Approximate values: calculated results with some random noise added.

The approximate r²SCAN with HSE06 band edges result for the electron Schottky barrier of ZrNi₂Ga on top of beryllium telluride (001) (remark: this method failed its lab check) is about 2.37 eV.
What does approximate r²SCAN+rVV10 with HSE06 band edges give for the electron Schottky barrier of the lanthanum(111) [Fm3̄m]/aluminum nitride (101̄0) [P6₃mc] contact (remark: this method failed a lab check: a barrier's change between two metals on one substrate)? about 2.65 eV.
The approximate r²SCAN with HSE06 band edges electron Schottky barrier for Pt2Si on H-terminated diamond(111) (remark: this method failed its lab check) is about 4.5 eV.
As for VNi₃ on top of SiGe(110) (remark: this method failed its lab check), the electron Schottky barrier with approximate r²SCAN with HSE06 band edges comes out at about 0.59 eV.
For the niobium diantimonide (201̄) [C2/m]/beryllium silicon nitride (100) [Pna2₁] contact (remark: this method failed a lab check: a barrier's change between two metals on one substrate), the electron Schottky barrier expected from approximate r²SCAN+rVV10 with HSE06 band edges is about 3.4 eV.
Modelling nickel monosilicide on top of In₂AsP(001) (remark: this method failed a lab check: a barrier's change between two contacts on one III–V crystal; this method failed a lab check: a barrier's change between two nitrides or other such compounds on Si or Ge) with approximate r²SCAN with HSE06 band edges, one finds that the electron Schottky barrier is -0.1 eV.
Turning to I41md NbAs(101) on P-6m2 GaSe(0001) (remark: this method failed a lab check: a barrier's change between two metals on one substrate), the approximate r²SCAN+rVV10 with HSE06 band edges electron Schottky barrier amounts to 0.53 eV.
We consider the gold(111)/bismuth oxide (1̄01) interface, for which the approximate r²SCAN+rVV10 with HSE06 band edges electron Schottky barrier is about 2.44 eV.
In the approximate r²SCAN+rVV10 with HSE06 band edges description of Pa-3 PdAs2(111) on Fm-3m SrF2(111) (remark: this method failed a lab check: a barrier's change between two metals on one substrate), the electron Schottky barrier is 3.49 eV.
If you need the electron Schottky barrier for zirconium dodecaboride on top of gallium nitride (0001̄) (remark: this method failed its lab check), approximate r²SCAN with HSE06 band edges gives -0.2 eV.
With exchange and correlation described by approximate r²SCAN with HSE06 band edges, the electron Schottky barrier for ytterbium on top of AlGaN₂(101̄0) (remark: this method failed its lab check) is about 2.40 eV.
